SrSc4Zn5 (space group P4/mmm) was studied in ML-r²SCAN, where its reflectance at a wavelength of 550 nm equals 48.9 %.
ZnAgPdCa3Y3 (space group P-6, no. 174) was studied in ML-r²SCAN, where its reflectance at a wavelength of 550 nm equals 61.9 %.
Pt6La5Sr (space group Immm, no. 71) was studied in ML-r²SCAN, where its reflectance at a wavelength of 550 nm equals 50.6 %.
ZnSc3N (space group C2/c, no. 15) was studied in ML-r²SCAN, where its reflectance at a wavelength of 550 nm equals 44.6 %.
Zn2NiTi2 (space group P4/nmm, no. 129) was studied in ML-r²SCAN, where its reflectance at a wavelength of 550 nm equals 55.2 %.
Within ML-r²SCAN, AlNbZn (space group P4/nmm) is found to have a reflectance at a wavelength of 550 nm of 54.6 %.
Within ML-r²SCAN, Ru4ScLuO12 (space group P4/mmm, no. 123) is found to have a reflectance at a wavelength of 550 nm of 25.9 %.
Within ML-r²SCAN, Rh12Fe2In2NbMn (space group P4/mmm, no. 123) is found to have a reflectance at a wavelength of 550 nm of 65.4 %.
Within ML-r²SCAN, In3P6Ir9Pt6W (space group P4/mmm, no. 123) is found to have a reflectance at a wavelength of 550 nm of 52.7 %.
Within ML-r²SCAN, ZnPd6Ca2B (space group R-3m, no. 166) is found to have a reflectance at a wavelength of 550 nm of 57.5 %.
Fe2Nb5 (space group C2/m, no. 12) was studied in ML-r²SCAN, where its reflectance at a wavelength of 550 nm equals 62.1 %.
Within ML-r²SCAN, PdNb (space group Cmcm, no. 63) is found to have a reflectance at a wavelength of 550 nm of 59.0 %.